Machine-learning estimates, not calculations

P213 PtAl(100) on R-3m SrNiF6(10-10) by ML-estimated r2SCAN+rVV10 (remark: this method failed a lab check: work of separation) -> interface separation energy 2.1 J m⁻²